compound  space group  system  theory  remark  result
tetragonal CoPt(100)/NaCl-type NdS(100) junction  -  -  ML-r2SCAN+rVV10  this method failed a lab check  work of separation 2.7 J/m²
LiSi2P3  Cmc21  (100) surface  ML-r2SCAN+rVV10  -  ionization energy 5.4 eV
orthorhombic EuGe2H7C11F24  P2_12_12_1, #19  T = 300 K  ML-r2SCAN  -  isotopically pure lattice thermal conductivity 0.6 W/(m K)
tetragonal Ba6Zn6HfS14  I4/mcm, #140  -  ML-HSE06+D3  -  estimated band gap 2.9 eV
ZrC(100)/1L PbI2 junction  -  -  ML-r2SCAN+rVV10  -  unrelaxed work of separation 0.3 J/m²
Cu6Mn9O20  Cm  -  ML-r2SCAN+U  -  shear modulus 56 GPa
monoclinic Dy9Tm6In5O30  P2_1, #4  -  ML-HSE06  -  formation energy -3.2 eV/atom
orthorhombic YAlS3  Pnma, #62  -  ML-r2SCAN+rVV10  -  hole mass 0.9 m_e
trigonal NbAsS2  P-3m1, #164  (11-28) face  ML-r2SCAN+rVV10  -  work function 5.3 eV
tetragonal YSi2(101)/tetragonal HfO2(001) junction  -  -  ML-r2SCAN+rVV10  this method failed a lab check  work of separation 1.2 J/m²
trigonal Ca4In8As7P3Se2  P3m1, #156  -  ML-r2SCAN+rVV10  -  formation energy -0.8 eV/atom
cubic HgS  F-43m, #216  F-on-S substitution  ML-r2SCAN+rVV10 with HSE06 band edges  further charges may be stable  transition level above valence band (+1/0) 0.4 eV
tetragonal ZrPt9Sn2  P4/mmm, #123  -  ML-r2SCAN  -  plasma frequency 2.0 eV
amorphous Zn0.43Ti0.3Sn0.27O1.57  -  -  ML-r2SCAN  a learned potential made the glass  static dielectric constant 18
orthorhombic Ti3VRh2  Cmmm, #65  -  ML-r2SCAN  -  formation energy -0.6 eV/atom
Nb4N5 on diamond(001)  -  -  ML-r2SCAN  -  interface energy 4.3 J/m²